Surrogate-model predictions

the tetragonal MnPd(110)/cubic Mo₃Ga(110) interface was studied in ML-estimated r2SCAN+rVV10, where its work of separation equals 4 J m-2.

Within ML-estimated r2SCAN+rVV10, P63/mmc V2AlC(0001) on Fm-3m K2Te(111) (remark: this method failed a lab check: work of separation) is found to have a work of separation of 1 J m-2.

Within ML-estimated r2SCAN+rVV10, the cubic Ge(100)/cubic Si(111) interface is found to have a work of separation of 2.2 J m-2.

the antiperovskite Ti₃InN(110)/CsCl-type HoHg(110) interface was studied in ML-estimated r2SCAN+rVV10, where its work of separation equals 2.9 J m-2.